Machine-learning estimates, not calculations

{"formula": "4H-SiC", "sg": "P63mc", "case": "P on Si's site next to Zn on Si's site", "xc": "surrogate DFT-HSE06", "remark": "shallow levels aren't counted", "transition level ε(0/-1) measured down from the CBM [eV]": 2.46}